These calculated values have been blurred a little, so none is exact

Compound, Space group, Case, Functional, Remark, (1+/0) charge transition level above the VBM [eV]
monoclinic ZrO₂, P2₁/c, F interstitial defect complexed with Ti on the Zr site, approximate DFT-HSE06, Ti_Zr–F_i(+1) can rearrange into a lower defect; Ti_Zr–F_i(+1) is lower with its parts further apart; the host may rearrange around Ti_Zr–F_i(+1); a lower state of Ti_Zr–F_i(+1) may be missing; the host may rearrange around Ti_Zr–F_i(0); Ti_Zr–F_i can rearrange into a lower defect, 0.37